Output of a DFT surrogate:

Within ML-r2SCAN+U, BrH6FeAs2O8 (P-1) is found to have a maximum local spin magnetic moment μ_spin within a sphere of 4.01 μ_B. Within ML-DFT-r2SCAN, the Sc-V-Ir compound ScVIr (F-43m) is found to have a maximum local spin magnetic moment μ_spin within a sphere of 1.09 μ_B. Sc3Cr13C5 (R-3m) was studied in ML-DFT-r2SCAN, where its maximum local spin magnetic moment μ_spin within a sphere equals 1.61 μ_B. the potassium silver manganese chloride K3Ag2MnCl9 (P-3m1) was studied in ML-r2SCAN+U+rVV10, where its maximum local spin magnetic moment μ_spin within a sphere equals 3.96 μ_B. the strontium nickel ruthenium phosphide SrNiRuP2 (I-4m2) was studied in ML-DFT-r2SCAN, where its maximum local spin magnetic moment μ_spin within a sphere equals 0.32 μ_B. Within ML-r2SCAN+U, the magnesium manganese vanadium oxide Mg14MnVO16 (Pmmm) is found to have a maximum local spin magnetic moment μ_spin within a sphere of 4.15 μ_B. the copper tin telluride Cu5SnTe2 (I4/mmm) was studied in ML-r2SCAN+rVV10, where its maximum local spin magnetic moment μ_spin within a sphere equals 0.32 μ_B. Ni3ReTl2Na2F18 (P1) was studied in ML-r2SCAN+U, where its maximum local spin magnetic moment μ_spin within a sphere equals 1.71 μ_B. V3CrZn4Mg24O32 (I4/mmm) was studied in ML-r2SCAN+U, where its maximum local spin magnetic moment μ_spin within a sphere equals 2.92 μ_B. Fe6PuO12 (R-3) was studied in ML-r2SCAN+U, where its maximum local spin magnetic moment μ_spin within a sphere equals 3.97 μ_B. the nickel gallium molybdenum oxide NiGa2MoO6 (C2/c) was studied in ML-r2SCAN+U, where its maximum local spin magnetic moment μ_spin within a sphere equals 1.68 μ_B. Within ML-DFT-r2SCAN, the copper telluride CuTe (P63/mmc) is found to have a maximum local spin magnetic moment μ_spin within a sphere of 0.28 μ_B. Within ML-DFT-r2SCAN, the lutetium rhenium boride LuReB4 (Pbam) is found to have a maximum local spin magnetic moment μ_spin within a sphere of 0.23 μ_B. Within ML-r2SCAN+rVV10, the iron gold telluride FeAu2Te2 (Cm) is found to have a maximum local spin magnetic moment μ_spin within a sphere of 3.12 μ_B. the Y-Sc-Ir compound YScIr4 (F-43m) was studied in ML-DFT-r2SCAN, where its maximum local spin magnetic moment μ_spin within a sphere equals 0.19 μ_B. Within ML-r2SCAN+U, V2Mg6ThS8O2 (P21/m) is found to have a maximum local spin magnetic moment μ_spin within a sphere of 2.36 μ_B. Bi2AsMnS5 (P4/mmm) was studied in ML-DFT-r2SCAN, where its maximum local spin magnetic moment μ_spin within a sphere equals 3.84 μ_B. Within ML-r2SCAN+U, NiCaP4O14 (P63/m) is found to have a maximum local spin magnetic moment μ_spin within a sphere of 1.43 μ_B. Within ML-r2SCAN+U, the magnesium manganese oxide Mg3MnO4 (P2/c) is found to have a maximum local spin magnetic moment μ_spin within a sphere of 4.22 μ_B. the cadmium nickel fluoride Cd3NiF8 (C2) was studied in ML-r2SCAN+U, where its maximum local spin magnetic moment μ_spin within a sphere equals 1.78 μ_B. Within ML-DFT-r2SCAN, the manganese nickel antimonide Mn2Ni3Sb (R-3m) is found to have a maximum local spin magnetic moment μ_spin within a sphere of 4.07 μ_B. W2Mo3Ni3Nb2Ta6 (Pmm2) was studied in ML-DFT-r2SCAN, where its maximum local spin magnetic moment μ_spin within a sphere equals 0.41 μ_B. Within ML-r2SCAN+U, Li2Co(PO4)F (Pnma) is found to have a maximum local spin magnetic moment μ_spin within a sphere of 2.62 μ_B. Within ML-DFT-r2SCAN, the Yb-Ga-Co-Pt compound YbGa4Co3Pt6 (I4/mmm) is found to have a maximum local spin magnetic moment μ_spin within a sphere of 2.02 μ_B.